Output of a DFT surrogate for possibly hypothetical materials (not calculations)

ML-r2SCAN meta-GGA gives CuSiNi8Se4S2 [Pbcm, No. 57] a reflectance at 633 nm of 53 %.

ML-r2SCAN meta-GGA predicts that La3ScRh2 [P4/mmm, No. 123] has an Im(ε) at 633 nm of 19.

ML-r2SCAN with spin–orbit coupling predicts that As2TeSe2 [R3m, No. 160] has a SOC-induced conduction-band spin splitting of 55 meV.

ML-r2SCAN meta-GGA gives CsZn4P3 [R-3m, No. 166] a B/G of 1.5.

ML-r2SCAN+U predicts that ZnFeInO4 [P21/m, No. 11] has an estimated slope of the minimum direct gap vs. ln(V/V_0) of -2.4 eV.

ML-r2SCAN meta-GGA gives Y10Mg5Sc3Cr12 [Pmc21, No. 26] an unscreened Drude plasma energy of 1.6 eV.

ML-r2SCAN+rVV10 predicts that Rb2TlRhBr6 [P-3m1, No. 164] has a conduction-band effective mass along c of 1.9 mₑ.

ML-r2SCAN+rVV10 with HSE06 band edges predicts that Nb on P's site in Sr2CaP2 [Ibam] (in the growth that favours it most) (remark: further charges may be stable) has a defect formation energy ΔH_D,q (q = +1, E_F = E_V) of 2.1 eV.

ML-r2SCAN meta-GGA gives Sr8CuTl2 [C2/m, No. 12] a worst-axis ρ_0λ of 77 ×10⁻¹⁶ Ω m².

ML-r2SCAN+rVV10 gives Au3SnSe2O2 [C2] a longitudinal wave speed c_L of 2.5 km s⁻¹.

ML-r2SCAN meta-GGA predicts that Y2OsB6 [P-4m2] has a reflectance at 633 nm of 45 %.

ML-r2SCAN+rVV10 with HSE06 band edges predicts that rhombohedral Ga2O3 (10-11) on trigonal La2O2S (01-11) has a conduction band offset (Ga2O3 relative to La2O2S) of -1.1 eV.

ML-r2SCAN meta-GGA predicts that Cs2Li5NbO6 [Cc, No. 9] has a VB1–VB2 splitting of 0.00 eV.

ML-r2SCAN+rVV10 with HSE06 band edges gives monoclinic AlNbO4 (110) on monoclinic SrNb2O6 (010) a conduction band offset (AlNbO4 relative to SrNb2O6) of 0.9 eV.

ML-r2SCAN+rVV10 gives Tl2PbZrS4 [C2/c, No. 15] a Debye characteristic temperature of 216 K.

ML-r2SCAN+rVV10 gives CH4MoV2O4 [P31m, No. 157] a VB1–VB2 splitting of 0.05 eV.